Learned estimates of DFT results for real and hypothetical materials.

We ran ML-r²SCAN+rVV10 with HSE06 band edges on the Pd(111)/GaAs(110) contact (remark: this method failed a lab check) and found that its electron injection barrier is 0.63 eV.